{"formula": "HfB2(0001) on top of YF3(010)", "xc": "ML-r²SCAN+rVV10", "remark": "this method failed a lab check", "work of separation (WoS) [J m-2]": 0.96}
{"formula": "TeO3(0001) on top of BaPdS2(010)", "xc": "ML-r²SCAN+rVV10", "remark": "this method failed a lab check", "work of separation (WoS) [J m-2]": 1.91}
{"formula": "Pbcn Mo2C(111) on Pn-3m Cu2O(110)", "xc": "ML-r²SCAN+rVV10", "remark": "this method failed a lab check", "work of separation (WoS) [J m-2]": 3.38}
{"formula": "Pt3Ge(101) on top of LaCd(110)", "xc": "ML-r²SCAN+rVV10", "remark": "this method failed a lab check", "work of separation (WoS) [J m-2]": 3.40}